Machine-learning estimates for possibly hypothetical materials (not calculations):

MgAl4Zn2Ga2Te12 (P-1) was studied in ML-r2SCAN, where its electronic contribution to the dielectric constant from r2SCAN equals 7.39.
CdSi30SbAs22S (Pmn21) was studied in ML-r2SCAN, where its bulk modulus B0 equals 40.3 GPa.
BiGaO5C (No. 25) was studied in ML-HSE06, where its predicted energy gap equals 4.44 eV.
Within ML-r2SCAN+rVV10 with HSE06 band edges, orthorhombic LaGaO3(001) on top of SiO2(100) (P4_12_12) is found to have a valence-band edge of LaGaO3 above that of SiO2 of 1.52 eV.
amorphous Si58Al34Ti8 oxynitride with 39% N was studied in ML-r2SCAN (remark: a learned potential made the glass), where its predicted bandgap with tail states equals 2.13 eV.
Zn16MgY2 (No. 160) was studied in ML-r2SCAN, where its bulk modulus B0 equals 91 GPa.
Within ML-r2SCAN with HSE06 band edges, Al on Zn's site in Zn2SeS (P-4m2) (in the growth that favours it most) (remark: further charges may be stable) is found to have an E_form (EF at midgap) of -0.21 eV.
Within ML-r2SCAN+rVV10 with HSE06 band edges, orthorhombic ZnSiN2(100) covered by bcc Li(100) (remark: this method failed a lab check) is found to have an n-type SBH of 2.24 eV.
BP(001) with an YPd3 overlayer was studied in ML-r2SCAN with HSE06 band edges (remark: this method failed a lab check), where its n-type SBH equals 1.19 eV.
Within ML-HSE06 on a learned potential's paths, magnesium diffusion via vacancies in TlMg7Ge7P19 (No. 11) (ion charge: 2, path: the easiest) is found to have a migration barrier of 1.26 eV.
Within ML-r2SCAN, YCu2Be (Imm2) is found to have a ΔEf of -0.16 eV atom⁻¹.
amorphous Hf oxynitride with 28% N was studied in ML-r2SCAN+rVV10 (remark: a learned potential made the glass), where its ΔEf equals -3.13 eV atom⁻¹.
Within ML-r2SCAN, BaCuF6 (P-6m2) is found to have a plasma frequency ωp of 1.08 eV.
Within an ML model of a dielectric-dependent hybrid+SOC, the junction between β-Al0.5In0.25Ga1.25O3 and β-Ga1.5Al0.5O3, (010) orientation, at the in-plane lattice constant of β-AlGaO3 (remark: this method failed a lab check) is found to have a conduction-band edge of β-Al0.5Ga1.5O3 above that of β-Al0.5In0.25Ga1.25O3 of 0.33 eV.
Within ML-r2SCAN+rVV10 with HSE06 band edges, the PtTe/GaSe monolayer contact (remark: this method failed a lab check) is found to have an n-type SBH of 1.36 eV.
Within ML-r2SCAN, Nb5P4 (I4/m) is found to have a G of 82 GPa.
Within ML-r2SCAN+rVV10, the (0001) surface of As2OS2 (R-3m) is found to have a valence band maximum below the vacuum level of 5.93 eV.
Within ML-r2SCAN, Pt6Ni5Cr (No. 71) is found to have a ΔEf of -0.17 eV atom⁻¹.
The (0001) surface of Ca2SCl2 (P-3m1) was studied in ML-r2SCAN+rVV10, where its valence band maximum below the vacuum level equals 7.38 eV.
The F_S defect in BeAg2GeS4 (No. 82) was studied in ML-r2SCAN with HSE06 band edges (remark: further charges may be stable), where its transition level ε(0/-) measured from the VBM equals 1.24 eV.
The (001) face of Ac3Ra2O2P2H (No. 139) was studied in ML-r2SCAN+rVV10, where its workfunction equals 2.19 eV.
Cmcm Sr2Ta2O7(010) on C2/m Ga2O3(100) was studied in ML-r2SCAN+rVV10 with HSE06 band edges, where its valence-band edge of Sr2Ta2O7 above that of Ga2O3 equals -0.22 eV.
The (116) face of MoSiSb (No. 141) was studied in ML-r2SCAN, where its workfunction equals 4.59 eV.
Within ML-r2SCAN, Au6Ga2In3Sc3Y3 (No. 156) is found to have a G of 44.0 GPa.
Within ML-r2SCAN+rVV10, amorphous Hf75Ni13Al7Si5 oxide (remark: a learned potential made the glass) is found to have a ΔEf of -3.50 eV atom⁻¹.
the Bi(01-12)/WS2 monolayer contact was studied in ML-r2SCAN+rVV10 with HSE06 band edges (remark: this method failed a lab check), where its n-type SBH equals 0.52 eV.
Within ML-r2SCAN+rVV10, K(110) on an anti-anatase-structured Mo2N(001) substrate (remark: this method failed a lab check) is found to have an ideal work of separation (W_sep) of 0.90 J/m^2.
rhombohedral YOF(0001) on top of tetragonal Ca4As2O(001) was studied in ML-r2SCAN+rVV10 with HSE06 band edges, where its valence-band edge of YOF above that of Ca4As2O equals -4.22 eV.
Au2RhAl5MnSc4 (No. 139) was studied in ML-r2SCAN, where its bulk modulus B0 equals 108 GPa.
Within ML-r2SCAN+rVV10, TiCuCsSeS2 (No. 62) is found to have a predicted energy gap of 0.29 eV.
Sc2CaBa3F14 (No. 5) was studied in ML-HSE06, where its predicted energy gap equals 8.87 eV.
The (001) face of FeK4Te3 (No. 11) was studied in ML-r2SCAN+rVV10, where its E_surf equals 0.25 J/m^2.